Estimated by a model fitted to DFT

* MgSe(100) on a HgI₂(001) substrate: ML-estimated r²SCAN+rVV10 interfacial work of separation 0.2 J/m^2
* Cu(111) on a Ba₄As₂O(101) substrate: ML-estimated r²SCAN+rVV10 (remark: this method failed a lab check: work of separation) interfacial work of separation 1.2 J/m^2
* GeS(100) on a BeAl₂O₄(100) substrate: ML-estimated r²SCAN+rVV10 interfacial work of separation 1.2 J/m^2
* PtGe₂(110) on a Tl(10-10) substrate: ML-estimated r²SCAN+rVV10 interfacial work of separation 1 J/m^2
* Bi(0001) on a WSi₂(110) substrate: ML-estimated r²SCAN+rVV10 interfacial work of separation 1.5 J/m^2
* R-3m Ba3As2O8(0001) on P42/mnm SnO2(101): ML-estimated r²SCAN+rVV10 interfacial work of separation 0.6 J/m^2
* ScRh₃(110) on a SnF₄(001) substrate: ML-estimated r²SCAN+rVV10 (remark: this method failed a lab check: work of separation) interfacial work of separation 2.1 J/m^2
* R-3m Pt3Te4(0001) on P213 PtAl(110): ML-estimated r²SCAN+rVV10 interfacial work of separation 1.4 J/m^2
* TaN(11-20) [P-62m] on a TlF₃(010) substrate: ML-estimated r²SCAN+rVV10 (remark: this method failed a lab check: work of separation) interfacial work of separation 2.1 J/m^2
* MgPd(110) on a CaCN₂(01-12) substrate: ML-estimated r²SCAN+rVV10 (remark: this method failed a lab check: work of separation) interfacial work of separation 0.7 J/m^2
* Hf(10-11) on a Hf₅Ge₃(10-10) substrate: ML-estimated r²SCAN+rVV10 interfacial work of separation 3.9 J/m^2
* YH₂(111) on an YRh₂(100) substrate: ML-estimated r²SCAN+rVV10 interfacial work of separation 2.3 J/m^2
* Ir(100) on a Co₂FeGa(100) substrate: ML-estimated r²SCAN+rVV10 interfacial work of separation 6 J/m^2
* BaBiO₃(10-1) on a PbSe(110) substrate: ML-estimated r²SCAN+rVV10 interfacial work of separation 0.8 J/m^2
* Fd-3m LaNi2(111) on Fd-3m TiW(111) [bcc (111)]: ML-estimated r²SCAN+rVV10 interfacial work of separation 3 J/m^2
* Ama2 Sr2SnS4(100) on Cc Cu2GeS3(010): ML-estimated r²SCAN+rVV10 interfacial work of separation 0.7 J/m^2